Calculated results with some random noise added

With approximate HSE06, we obtain for a complex of O replacing a N atom and interstitial H in β-Si3N4 (remark: the host may rearrange around O_N–H_i(0); the host may rearrange around O_N(0)) a binding energy (positive if they attract) (between neutral defects) of 4.03 eV.

Calculations on a nearest-neighbor pair of a Mo_W substitution and a carbon atom occupying a sulfur site in bulk 2H-WS2 with approximate HSE06 yield a binding energy for E_F pinned at the valence band's top of -0.41 eV.

Calculations on Zn substituting for Ga in the first coordination shell of a vacancy on the Ga sublattice in crystalline InGaZnO4, with Ga and Zn ordered in rows with approximate HSE06 (remark: the host may rearrange around Zn_Ga–v_Ga(0); the host may rearrange around Zn_Ga–v_Ga(-1)) yield a thermodynamic 0/-1 level above the valence band of 1.39 eV.

Calculations on Hf replacing an Al atom beside a B atom occupying an Al site in wurtzite AlN with approximate HSE06 yield a fixed-charge binding energy (q = +1) of 0.82 eV.

Calculations on Ar migration by the interstitial mechanism in LaAlO3 in R-3c (rhombohedral, charge 0) with approximate r2SCAN yield a kinetic barrier to long-range diffusion (in all three dimensions) of 0.86 eV.

With approximate HSE06, we obtain for the Ga_Al substitutional defect with a single C atom replacing O as its nearest neighbour in α-Al2O3 (remark: C_O–Ga_Al(+4) may not be converged) a ε(+4/+3) above the valence band maximum of 0.62 eV.

Calculations on a complex of a Ge atom occupying a Si site and Mg in place of one Si atom in quartz (SiO2) in P3221 with approximate HSE06 yield a binding energy (attraction positive) for Ge_Si(0) + Mg_Si(-2) → Ge_Si–Mg_Si(-2) of 0.59 eV.

With approximate HSE06, we obtain for La on Zr's site next to interstitial F in monoclinic ZrO2 in P21/c (remark: F_i can rearrange into a lower defect) a Fermi-level-dependent binding energy at the conduction band's bottom of 0.5 eV.

With approximate HSE06, we obtain for the nearest-neighbour pair of Sc on the Hf sublattice and substitutional Ga on the Hf site in Hf0.5Zr0.5O2 in hafnia's polar orthorhombic form, with Hf and Zr in alternate (001) planes (remark: Ga_Hf–Sc_Hf(-4) can rearrange into a lower defect; some electrons of Ga_Hf–Sc_Hf(-4) may be the host's own; the host may rearrange around Ga_Hf–Sc_Hf(-4); some electrons of Ga_Hf(-3) may be the host's own; the host may rearrange around Ga_Hf(-3)) an energy lowering upon pairing, Ga_Hf(-3) + Sc_Hf(-1) → Ga_Hf–Sc_Hf(-4) of -0.01 eV.

With approximate HSE06, we obtain for substitutional Mn on the Ga site adjacent to a single Sc atom replacing Ga in wurtzite GaN in P63mc a transition level above valence band (0/-1) of 1.04 eV.

Calculations on a nearest-neighbor pair of Ti substituting for Mg and Na in place of one Mg atom in rock-salt MgO with approximate HSE06 yield a binding energy when E_F lies at the valence band's top of 0.87 eV.

Calculations on mobile interstitial K [+1] in CdTe in F-43m (zinc-blende) with approximate r2SCAN yield a diffusion barrier (in all three dimensions) of 1.04 eV.

Calculations on Zn on Si's site next to interstitial Li in diamond cubic Si in Fd-3m with approximate HSE06 yield a binding energy in the neutral charge state of 1.87 eV.

Calculations on arsenic replacing a silicon atom paired with a V_C vacancy in 4H-SiC in P63mc with approximate HSE06 yield a +3/+2 thermodynamic level (from VBM) of 0.11 eV.

With approximate HSE06, we obtain for Cl replacing an O atom in bixbyite Y2O3 a 0/-1 charge-state transition energy above the VBM of 5.09 eV.

Calculations on the S_O substitutional defect directly beside a single Ta atom replacing Hf in monoclinic HfO2 in P21/c with approximate HSE06 (remark: a level of S_O–Ta_Hf may be missing) yield a +3/+1 level relative to the VBM of 1.52 eV.

With approximate HSE06, we obtain for B on Ga's site next to a vacancy of As in zinc-blende GaAs (remark: B_Ga–v_As can rearrange into a lower defect; v_As can rearrange into a lower defect) a charge-neutral pair binding energy of -0.03 eV.

Calculations on the 0 state of the interstitial Sn atom in BN (hexagonal, unpaired electrons: 2) with approximate r2SCAN yield an energy barrier for diffusion (excluding formation) (within the (0 0 1) plane) of 0.19 eV.

Calculations on nitrogen on the phosphorus site paired with a hydrogen interstitial in zinc-blende GaP with approximate HSE06 yield a defect-pair binding energy for N_P(0) + H_i(-1) → N_P–H_i(-1) of 0.55 eV.

Calculations on interstitial Br in the +1 charge state in rutile SnO2 with approximate r2SCAN yield a diffusion barrier (along [0 0 1]) of 0.84 eV.

Calculations on P in interstitial configuration carrying total charge +1 in ZnSe (zinc-blende) with approximate HSE06 yield a migration barrier (in all three dimensions) of 0.57 eV.

Calculations on the first-neighbour pair formed by Zn substituting for Cu and the H_i defect in cuprite (Cu2O) with approximate HSE06 yield a transition level above valence band (0/-1) of 2 eV.

Calculations on a single C atom replacing N as a nearest neighbour of an extra H atom between lattice sites in orthorhombic Si2N2O with approximate HSE06 (remark: C_N–H_i(-2) is lower with its parts further apart) yield an energy lowering upon pairing, C_N(-1) + H_i(-1) → C_N–H_i(-2) of -0.63 eV.

Calculations on interstitially diffusing H in Rh (fcc) with approximate r2SCAN yield an energy barrier for diffusion (excluding formation) (in all three dimensions) of 0.76 eV.

Calculations on ruthenium migration by the interstitial mechanism in In2O3 in Ia-3 (bixbyite, charge +4, unpaired electrons: 2) with approximate HSE06 (remark: The lowest form's or the saddle's largest moves, in the smaller cell and then in HSE06, add up to over 0.8 Å, so HSE06's value is less sure) yield a migration barrier (in all three dimensions) of 1.64 eV.

Calculations on B atom at an interstitial site in charge state +3 in TiO2 (rutile) with approximate HSE06 yield a migration barrier (along [0 0 1]) of 0.41 eV.

With approximate HSE06, we obtain for interstitial Si [0] in Ge in Fd-3m (diamond-cubic) an energy barrier for diffusion (excluding formation) (in all three dimensions) of 0.58 eV.

With approximate HSE06, we obtain for P on interstitial sites, q = +5 in rhombohedral YOF (remark: r2SCAN's barrier changed by -0.77 eV from the smaller supercell to the larger, so it may not be converged in the cell's size; In r2SCAN another form that isn't compact lies up to 0.1 eV below the one that the barrier counts from; In r2SCAN the search met a form with two or more host atoms on other elements' sites, 4.0 eV under the path's top; The r2SCAN search in 96 sites also met a path whose top is at only about 1.8 eV; The lowest form's or the saddle's largest moves, in the smaller cell and then in HSE06, add up to over 0.8 Å, so HSE06's value is less sure) a long-range migration barrier (within the (0 0 1) plane) of 2.49 eV.

Calculations on P occupying one In site and Si on the In sublattice side by side in ZB InP with approximate HSE06 yield a binding energy (attraction positive) for P_In(+2) + Si_In(+1) → P_In–Si_In(+3) of -0.68 eV.

With approximate r2SCAN, we obtain for the +3 state of Sb in interstitial configuration in β-Ga2O3 a rate-limiting migration barrier (along [0 1 0]) of 0.98 eV.

With approximate HSE06, we obtain for an interstitial H atom and an empty O lattice site side by side in hafnon, HfSiO4 (remark: the atom fills the vacancy) an energy lowering upon pairing, v_O(0) + H_i(+1) → v_O–H_i(+1) of 1.87 eV.

Calculations on a Si atom occupying an Al site paired with an Al vacancy in zinc-blende AlAs with approximate HSE06 (remark: Si_Al–v_Al can rearrange into a lower defect; v_Al can rearrange into a lower defect) yield an energy released by the reaction Si_Al(+1) + v_Al(-2) → Si_Al–v_Al(-1) of 0.79 eV.